1. Li3SbO4 (space group I-42m): ML-r2SCAN+rVV10 bulk modulus 73 GPa
2. orthorhombic Sr3Pt4Si4 (space group Immm): ML-DFT (r2SCAN) phonon-limited resistivity at 300 K 40.4 μΩ cm